Output of a DFT surrogate for known or invented materials

Q: What does ML-DFT (r2SCAN) give for the (010) surface of TiZn16 in Cmcm?
A: The surface energy is 0.95 J/m².

Q: What does ML-DFT (r2SCAN) give for In₂RuAl (331) in Fm-3m?
A: The surface energy is 0.65 J/m².

Task: estimate the ML-DFT (r2SCAN) result for TaW₄Bi (111) in P4/nmm.
Answer: surface energy 1.84 J/m²

Task: estimate the ML-r²SCAN+rVV10 result for the (110) surface of Hf30In17N17 in P-4m2.
Answer: surface energy 1.62 J/m²